Estimated by a model fitted to DFT

surrogate r2SCAN+rVV10 predicts that FeCo(110) (Pm-3m) covered by Tb(10-10) (P6_3/mmc) has a work of separation (WoS) of 3.75 J/m^2.

surrogate r2SCAN+rVV10 gives TaAs(103) (I4_1md) covered by LaZn(110) (Pm-3m) a work of separation (WoS) of 2.16 J/m^2.

surrogate r2SCAN+rVV10 predicts that PtSe2(0001) (P-3m1) covered by Pt(111) (Fm-3m) has a work of separation (WoS) of 1.62 J/m^2.

surrogate r2SCAN+rVV10 gives AlF3(10-14) (R-3c) covered by RhSi(110) (P2_13) (remark: this method failed a lab check: work of separation) a work of separation (WoS) of 0.52 J/m^2.

surrogate r2SCAN+rVV10 predicts that YSi2(11-20) (P6/mmm) covered by VB2(10-12) (P6/mmm) has a work of separation (WoS) of 2.61 J/m^2.

surrogate r2SCAN+rVV10 gives ScNbO4(010) (P2/c) covered by In(110) (I4/mmm) (remark: this method failed a lab check: work of separation) a work of separation (WoS) of 0.43 J/m^2.

surrogate r2SCAN+rVV10 predicts that CaZnF4(101) (I4_1/a) covered by Cr5B3(112) (I4/mcm) (remark: this method failed a lab check: work of separation) has a work of separation (WoS) of 1.86 J/m^2.

surrogate r2SCAN+rVV10 predicts that a W(110)/Ta2Si(112) stack (remark: this method has passed no lab check, and failed one on pairs that react) has an interfacial cleavage energy of 4.84 J/m^2.

surrogate r2SCAN+rVV10 gives Ta2O5(100) (C2/c) covered by TaSi2(0001) (P6_422) (remark: this method failed a lab check: work of separation) a work of separation (WoS) of 1.66 J/m^2.

surrogate r2SCAN+rVV10 gives AlTaO4(010) (Pbcn) covered by NdS(100) (Fm-3m) (remark: this method failed a lab check: work of separation) a work of separation (WoS) of 1.09 J/m^2.

surrogate r2SCAN+rVV10 gives NbPd3(001) (I4/mmm) covered by LaMg(110) (Pm-3m) a work of separation (WoS) of 2.92 J/m^2.

surrogate r2SCAN+rVV10 gives SnWO4(010) (Pnna) covered by TiSb2(112) (I4/mcm) (remark: this method failed a lab check: work of separation) a work of separation (WoS) of 0.59 J/m^2.

surrogate r2SCAN+rVV10 predicts that Cs2S(100) (Pnma) covered by HfW2(100) (Fd-3m) (remark: this method failed a lab check: work of separation) has a work of separation (WoS) of 1.14 J/m^2.

surrogate r2SCAN+rVV10 gives MgAl2C2(0001) (P-3m1) covered by CdBr2(0001) (P6_3mc) a work of separation (WoS) of 0.3 J/m^2.

surrogate r2SCAN+rVV10 gives P21/c Pd7Se2(10-1) on Im-3m K(100) a work of separation (WoS) of 1.43 J/m^2.

surrogate r2SCAN+rVV10 predicts that RuIn3(101) (P4_2/mnm) covered by Co2FeAl(110) (Fm-3m) (remark: this method failed a lab check: work of separation) has a work of separation (WoS) of 2.63 J/m^2.